Values estimated by a neural network for real and hypothetical materials (not calculations).

ML-r²SCAN+U+rVV10 run on monoclinic Tl₂MnCl₅ in Cm finished: mean electron mass = 2.73 electron masses
ML-r²SCAN+rVV10 with HSE06 band edges run on tetragonal Mg₂CdZn₂Te₅ in I-4m2, In-for-Cd substitution, in the growth that favours it most (remark: further charges may be stable) finished: formation energy with Fermi level in mid gap = 0.22 eV
ML-r²SCAN+D3 run on melt-quenched amorphous Ge₁₁Si₁₄Sb₂₀Te₄₉S₆ (remark: a learned potential made the glass) finished: predicted gap without tail states = 1.19 eV
ML-r²SCAN with HSE06 band edges run on rhombohedral KAg₂RhF₆ in R-3, Sr-for-Ag substitution, in the growth that favours it most (remark: further charges may be stable) finished: formation energy with Fermi level in mid gap = 1.20 eV